Ba2SiN (space group Pnma)
functional: ML-r²SCAN+rVV10
resistivity–mean free path product along the worst axis: 108 ×10⁻¹⁶ Ω m²

In2GaAsSe3 (space group Cm), at 300 K
functional: ML-r²SCAN+rVV10
anharmonic phonon linewidth as a percentage of phonon frequency (weighted by heat capacity): 1.20

SrMn9Co8Al18 (space group C2/m)
functional: ML-r2SCAN
magnetic polarization J: 0.604 T

Mg3InP2Pd16 (space group Fm-3m)
functional: ML-r2SCAN
ε_2 at 633 nm: 20.8